* Pt<sub>9</sub>Ni<sub>2</sub>Ag (P4/mmm, tetragonal): ML-r²SCAN bandwidth of hyperbolic dispersion 0.000 eV
* RbSrScO<sub>4</sub> (P2<sub>1</sub>/m, monoclinic): ML-r2SCAN+U shifted to the HSE06 gap linear absorption coefficient (direct transitions, 589 nm) 0.0 per μm